These calculated values have been blurred a little, so none is exact

According to approximate r2SCAN, interstitial Zn diffusion in CaF2 in Fm-3m (fluorite-type, charge +2) has an activation energy for migration (in all three dimensions) of 2.2 eV. According to approximate HSE06, the first-neighbour pair formed by F at a site normally held by O and the W_Hf substitutional defect in HfZrO4 in Pc (an ordered alloy) (remark: some electrons of F_O–W_Hf(-2) may be the host's own; some electrons of W_Hf(-3) may be the host's own) has a pair binding energy at total charge -2 of 0.48 eV. According to approximate HSE06, the N-on-O substitution and a single O vacancy side by side in InGaZnO4 in P2/m (an ordered alloy) has a pair binding energy at total charge -1 of 0.26 eV. At the approximate HSE06 level, a Nb atom occupying a Ti site beside Al replacing a Ti atom in anatase TiO2 shows a binding energy (positive if they attract) (Al_Ti(0) + Nb_Ti(+1) → Al_Ti–Nb_Ti(+1)) of 0.35 eV. At the approximate HSE06 level, the Al_Si-Y_Zr complex in zircon, ZrSiO4 (remark: the host may rearrange around Al_Si–Y_Zr(+1)) shows a charge-conserving binding energy for Al_Si(+1) + Y_Zr(0) → Al_Si–Y_Zr(+1) of 0.58 eV. According to approximate HSE06, As_int^+3 in HfSiO4 (zircon-type) has a migration barrier (in all three dimensions) of 1.23 eV. At the approximate HSE06 level, N replacing a Ge atom paired with Sn in place of one Ge atom in diamond-cubic Ge in Fd-3m shows a 0/-1 thermodynamic level (from VBM) of 0.65 eV. According to approximate HSE06, Ti on the Hf sublattice directly beside H at an interstitial site in polar orthorhombic HfO2 has a 0/-2 transition level relative to the CBM (downward) of 1.61 eV. At the approximate HSE06 level, the O_i defect paired with the Hf_Y substitutional defect at nearest-neighbour distance in cubic Y2O3 in Ia-3 shows an energy lowering upon pairing, Hf_Y(+1) + O_i(+1) → Hf_Y–O_i(+2) of -0.11 eV. According to approximate HSE06, substitutional N on the Si site immediately neighbouring N substituting for Si in diamond cubic Si has a complex binding energy with E_F at the valence band's top of 1.66 eV. At the approximate HSE06 level, the C_B substitutional defect paired with O on the N sublattice at nearest-neighbour distance in bulk hexagonal BN shows a binding energy (attraction positive) for C_B(0) + O_N(0) → C_B–O_N(0) of 1.39 eV. At the approximate HSE06 level, the V_O-V_O pair in hexagonal La2O3 in P-3m1 shows a binding energy for v_O(+1) + v_O(+1) → v_O–v_O(+2) of 0.11 eV. At the approximate r2SCAN level, K_i carrying total charge +1 in MoS2 (bulk 2H) (remark: r2SCAN's barrier changed by -0.35 eV from the smaller supercell to the larger, so it may not be converged in the cell's size) shows an energy barrier for diffusion (excluding formation) (within the (0 0 1) plane) of 1.48 eV. At the approximate HSE06 level, a complex of substitutional B on the C site and one S atom in place of a host C atom at nearest-neighbour separation in diamond shows a 0/-1 level, VBM-referenced of 4.96 eV. According to approximate HSE06, substitutional titanium on the aluminum sublattice beside gallium on the aluminum site in α-Al2O3 has a fixed-charge binding energy for Ga_Al(0) + Ti_Al(0) → Ga_Al–Ti_Al(0) of -0.19 eV. At the approximate HSE06 level, a nearest-neighbor pair of Hf replacing a Si atom and a C_O substitution in α-quartz SiO2 (remark: C_O–Hf_Si(+2) may not be converged; C_O–Hf_Si(+1) may not be converged; the host may rearrange around C_O–Hf_Si(+1); the host may rearrange around C_O–Hf_Si(+2)) shows a +2/+1 charge-state transition energy above the VBM of 2.3 eV. According to approximate HSE06, a H interstitial next to an extra, interstitial H atom in zinc-blende CdTe has a binding energy (Fermi level at the valence band's top) of -0.17 eV. At the approximate HSE06 level, Ta occupying one Zr site immediately neighbouring a single Sc atom replacing Zr in monoclinic ZrO2 in P21/c shows a location of ε(+1/0) above the valence band edge of -0.07 eV. At the approximate HSE06 level, substitutional C on the N sublattice paired with a P atom occupying a Si site in Si2N2O in Cmc21 shows a binding energy in the neutral charge state of 4.25 eV. At the approximate r2SCAN level, O-site F with an adjacent O vacancy [+3] in MgO (rock-salt) (remark: The guest and the vacancy have formal charges of one sign, so they may repel, and be kept together only by the definition) shows a long-range migration barrier (in all three dimensions) of 1.43 eV. At the approximate HSE06 level, the O interstitial as a nearest neighbour of Sc substituting for Si in 4H-SiC shows a thermodynamic -1/-3 level above the valence band of 2.34 eV. According to approximate HSE06, the nearest-neighbour pair of substitutional Sc on the Ga site and the As_N substitutional defect in wurtzite GaN has a pair binding energy (As_N(+1) + Sc_Ga(0) → As_N–Sc_Ga(+1)) of 0.05 eV. At the approximate HSE06 level, N occupying one O site and Fe at a site normally held by Ga side by side in β-Ga2O3 (remark: Fe_Ga–N_O(+2) has rearranged away from the named sites; the host may rearrange around Fe_Ga–N_O(+2)) shows a transition level for +2/+1 relative to the VBM of 1.47 eV. At the approximate HSE06 level, a Mg atom occupying a Zn site paired with a S atom occupying an O site in zincite (ZnO) shows a binding energy (positive if they attract) (between neutral defects) of 0.04 eV.